Estimates, from a fitted model

For each compound: ML-estimated thermal conductivity κ [W/(m K)]; ML-estimated bulk modulus [gigapascals]; ML-estimated linear thermal expansion coefficient [10⁻⁶/K]
Rh$_{5}$Y$_{3}$O$_{12}$ (No. 230) is 7.9, 187, 7.2
Sc$_{0.5}$B$_{0.5}$N is 20.2, 159, 6.2
Hf$_{3}$Te$_{5}$ is 3.07, 38.8, 12.8
BaPr2As2O7 is 1.32, 79, 14.5
CuVSb is 4.80, 94, 13.4
GaSe$_{2}$Fe$_{3}$ is 6.1, 55, 14.5
CrAuSCl$_{2}$ is 1.63, 33.7, 14.1
Pd$_{2.036}$Au$_{1.26}$Sn$_{0.176}$Si$_{0.528}$ is 29.8, 163, 13.7
Ba$_{0.85}$Sr$_{0.15}$F$_{2}$ is 3.19, 59, 21.0
In$_{5}$Dy$_{3}$O$_{12}$ is 6.5, 163, 8.4
Zr$_{1.12}$Ir$_{0.98}$Bi$_{0.27}$Sb$_{0.63}$ is 5.6, 155, 7.1
RuVAs is 10.2, 170, 9.0
AgScS$_{2}$ is 1.37, 69, 12.6
Ho$_{2}$Si$_{2}$Se$_{7}$ is 1.34, 42.9, 10.2
Fe$_{8}$Hf$_{3}$C is 12.6, 172, 9.4
Cd$_{0.29}$Zn$_{1.16}$In$_{1.1}$Sn$_{0.45}$O$_{4}$ (No. 227) is 4.70, 163, 7.9
ScS$_{2}$ is 4.18, 74, 11.2
Rb$_{2}$Te$_{5}$ is 0.73, 15.4, 29.8
Ag$_{2}$ZnTl$_{2}$S$_{3}$ is 0.403, 34.8, 14.9
Zr$_{2}$Tb$_{2}$O$_{7}$ is 1.95, 170, 8.8
ErV2In20 is 11.1, 58, 20.4
Sn$_{0.5982}$Ge$_{0.3988}$Se is 0.85, 37.4, 14.3
CrPrNa$_{3}$Dy$_{3}$O$_{9}$ is 1.32, 113, 12.3
Zn$_{3}$Li$_{2}$Se$_{4}$O$_{12}$ is 1.40, 37.5, 20.5